Surrogate-model predictions for possibly hypothetical materials:

ML-r2SCAN run on Be2Fe4GeO14Ti3 in #5 finished: orientation-averaged linear expansion coefficient α(300 K) = 6.8 10⁻⁶/K
ML-r2SCAN run on FLa4O3SbSe in #3 finished: effective mass of holes = 0.65 m0